Estimated by a model fitted to DFT

## bixbyite Sc2O3, substitutional titanium on the scandium sublattice beside rhenium at a scandium site
ML-HSE06 results
binding energy of the pair in charge state -2: 0.28 eV

## 3C-SiC, Be on Si's site next to Cl on C's site
surrogate HSE06 results
binding energy, neutral complex from neutral partners: 5.92 eV

## 2H-WS2 (space group P63/mmc), Sn in place of one W atom beside Fe substituting for W
ML-estimated HSE06 results
complex binding energy for total charge 0: -0.02 eV

## wurtzite ZnO, complex of a niobium atom occupying a zinc site and substitutional silicon on the zinc sublattice
ML-predicted HSE06 results
complex binding energy for total charge +4: -1.62 eV

## zinc-blende InP, substitutional oxygen on the phosphorus sublattice beside boron substituting for indium
ML-estimated HSE06 results
binding energy (positive if they attract) (B_In(0) + O_P(0) + e⁻ → B_In–O_P(-1)): 0.42 eV

## zinc-blende GaAs, Cl interstitial and a single Ga atom replacing As side by side
ML-HSE06 results
energy released by the reaction Ga_As(0) + Cl_i(+1) → Ga_As–Cl_i(+1): 1.14 eV

## monoclinic HfO2 (space group P21/c), extra N atom between lattice sites directly beside one Be atom in place of a host Hf atom
surrogate HSE06 results
neutral-state association energy: 4.81 eV

## rhombohedral LaAlO3 (space group R-3c), As_O-V_O complex
surrogate HSE06 results
binding energy (positive if they attract) (As_O(+3) + v_O(+2) → As_O–v_O(+5)): 0.12 eV

## bixbyite In2O3 (space group Ia-3), Si on In's site next to interstitial C
ML-estimated HSE06 results
stabilization energy of the pair in Si_In(+1) + C_i(0) → Si_In–C_i(+1): 1.61 eV

## wurtzite GaN, F_N substitution paired with interstitial cobalt
ML-HSE06 results
neutral-state association energy: 0.84 eV

## 2H-WSe2, S_Se-V_W complex
ML-predicted HSE06 results
binding energy (positive if they attract) (Fermi level at the valence band's top): 0.35 eV

## ceria (CeO2) (space group Fm-3m), Li atom occupying a Ce site next to interstitial H
ML-predicted HSE06 results
pair binding energy at total charge 0: 1.09 eV

## HfZrO4 (space group Pc), Be atom at an interstitial site next to an extra, interstitial Mn atom, an ordered alloy
ML-predicted HSE06 results
binding energy (positive if they attract) (Be_i(-2) + Mn_i(-1) → Be_i–Mn_i(-3)): 0.62 eV

## bulk hexagonal BN, complex of substitutional indium on the boron sublattice and a vacancy on the nitrogen site
surrogate HSE06 results
binding energy in the neutral charge state: 4.24 eV

## hexagonal La2O3 (space group P-3m1), vacant O site immediately neighbouring the Se-on-O substitution
ML-estimated HSE06 results
energy lowering upon pairing, Se_O(-1) + v_O(-2) → Se_O–v_O(-3): 0.57 eV

## monoclinic ZrO2, nearest-neighbour pair of the Ca-on-Zr substitution and Hf on the Zr sublattice
estimated HSE06 results
binding energy (positive if they attract) (Fermi level at the conduction band's bottom): 0.02 eV